Approximate values: calculated results with some random noise added.

According to approximate DFT (r2SCAN), the free energy of segregation to grain boundaries for Ru in Al at 750 K equals -0.5 eV.
Density functional theory with approximate DFT (r2SCAN) puts the free energy of segregation to grain boundaries for gold containing dissolved lanthanum at 750 kelvin at -1.06 eV.
With approximate DFT (r2SCAN), the free energy of segregation to grain boundaries for cobalt containing dissolved magnesium at 400 kelvin is about -0.8 eV.
Here the free energy of segregation to grain boundaries for copper containing dissolved arsenic at 800 kelvin is given by approximate DFT (r2SCAN) as -0.57 eV.
For copper containing dissolved zinc at 650 kelvin, approximate DFT (r2SCAN) gives the free energy of segregation to grain boundaries as about -0.36 eV.
Note on O in hcp Co at 450 K: free energy of segregation to grain boundaries with approximate DFT (r2SCAN) is about -0.7 eV.
The free energy of segregation to grain boundaries for cobalt containing dissolved silicon at 700 kelvin, according to approximate DFT (r2SCAN), is -0.26 eV.
As for aluminum containing dissolved bismuth at 700 kelvin, the free energy of segregation to grain boundaries with approximate DFT (r2SCAN) comes out at -1.0 eV.
For a system consisting of nickel containing dissolved silicon at 750 kelvin, the approximate DFT (r2SCAN) free energy of segregation to grain boundaries is about -0.38 eV.
If you need the free energy of segregation to grain boundaries for gold containing dissolved thallium at 450 kelvin, approximate DFT (r2SCAN) gives about -0.67 eV.
For reference, the approximate DFT (r2SCAN) free energy of segregation to grain boundaries for platinum containing dissolved selenium at 750 kelvin is about -0.98 eV.
Evaluating the free energy of segregation to grain boundaries for molybdenum containing dissolved carbon at 500 kelvin with approximate DFT (r2SCAN) gives about -2.38 eV.
Approximate DFT (r2SCAN) | titanium containing dissolved magnesium at 900 kelvin | free energy of segregation to grain boundaries | -0.11 eV
For platinum containing dissolved zirconium at 850 kelvin, the approximate DFT (r2SCAN) free energy of segregation to grain boundaries is about 0.06 eV.
